These calculated values have been blurred a little, so none is exact

ZnS (F-43m), Si migration by the interstitial mechanism, zinc-blende, charge 0
functional: approximate DFT-r2SCAN
remark: At the highest saddle the closed shell isn't the lowest electronic state
migration barrier in all three dimensions: 0.51 eV

baddeleyite (ZrO2), missing zirconium atom paired with hydrogen at an interstitial site
functional: approximate DFT-HSE06
remark: the host may rearrange around v_Zr–H_i(0); the host may rearrange around v_Zr(0); v_Zr can rearrange into a lower defect
pairing energy for neutral pair from neutral constituents (isolated defects minus complex): 4.66 eV

HfO2 (Pca21), F on O's site next to N on O's site
functional: approximate DFT-HSE06
pairing energy for neutral pair from neutral constituents (isolated defects minus complex): 3.85 eV

hexagonal GaN, missing gallium atom paired with fluorine at an interstitial site
functional: approximate DFT-HSE06
remark: v_Ga–F_i(-4) may not be converged; v_Ga–F_i can rearrange into a lower defect
transition level (2-/4-) above Ev: 3.29 eV

β-Si3N4, missing silicon atom paired with oxygen at an interstitial site
functional: approximate DFT-HSE06
remark: v_Si–O_i can rearrange into a lower defect; v_Si can rearrange into a lower defect
pairing energy for (V_Si–O_i)³⁺ formed from V_Si⁰ + O_i⁺ + 2 h⁺ (isolated defects minus complex): 4.76 eV

rhombohedral LaAlO3 (R-3c), Hf on Al's site next to a vacancy of O
functional: approximate DFT-HSE06
pairing energy for (Hf_Al–V_O)⁰ formed from Hf_Al⁺ + V_O⁰ + e⁻ (isolated defects minus complex): 0.49 eV

InGaZnO4 (#10), lithium replacing zinc paired with tin replacing gallium, ordered alloy structure
functional: approximate DFT-HSE06
double donor level (2+/+) above Ev: 0.24 eV

Al2O3 (#12), V_Al-mediated Zn_Al diffusion, θ-phase, -4 charge state
functional: approximate DFT-HSE06
remark: The guest and the vacancy have formal charges of one sign, so they may repel, and be kept together only by the definition
migration barrier Em in the [0 1 0] direction: 1.99 eV

HfZrO4 (#7), tantalum replacing hafnium paired with yttrium replacing hafnium, ordered alloy structure
functional: approximate DFT-HSE06
pairing energy for (Ta_Hf–Y_Hf)⁺ formed from Ta_Hf⁺ + Y_Hf⁰ (isolated defects minus complex): 0.23 eV

CuAu-type InGaAs2, arsenic–gallium divacancy, ordered alloy structure
functional: approximate DFT-HSE06
remark: v_Ga can rearrange into a lower defect
pairing energy for EF at the VBM (isolated defects minus complex): 1.85 eV

hafnon (HfSiO4), fluorine replacing oxygen paired with a missing hafnium atom
functional: approximate DFT-HSE06
pairing energy for (F_O–V_Hf)⁻ formed from F_O⁺ + V_Hf²⁻ (isolated defects minus complex): 2.35 eV

AlN (#186), Br_i diffusion, wurtzite, +1 charge state
functional: approximate DFT-r2SCAN
remark: In r2SCAN another form that isn't compact lies up to 0.2 eV below the one that the barrier counts from
migration barrier in all three dimensions: 1.4 eV

beta-Ga2O3 (C2/m), Zn on Ga's site next to a vacancy of Ga
functional: approximate DFT-HSE06
remark: Zn_Ga–v_Ga(-3) may not be converged; Zn_Ga–v_Ga can rearrange into a lower defect; the host may rearrange around v_Ga(-2); v_Ga can rearrange into a lower defect
pairing energy for (Zn_Ga–V_Ga)³⁻ formed from Zn_Ga⁻ + V_Ga²⁻ (isolated defects minus complex): -0.83 eV

cubic diamond (C), substitutional aluminum impurity paired with a substitutional nitrogen impurity
functional: approximate DFT-HSE06
donor level (+/0) above Ev: 0.47 eV

zinc-blende SiGe (#216), fluorine at an interstitial site paired with hydrogen at an interstitial site, ordered alloy structure
functional: approximate DFT-HSE06
remark: F_i can rearrange into a lower defect
pairing energy for (F_i–H_i)⁰ formed from F_i⁻ + H_i⁺ (isolated defects minus complex): 1.14 eV

ZnSe (#216), Co_i diffusion, zinc-blende, +1 charge state, unpaired electrons: 2
functional: approximate DFT-r2SCAN
migration barrier in all three dimensions: 0.91 eV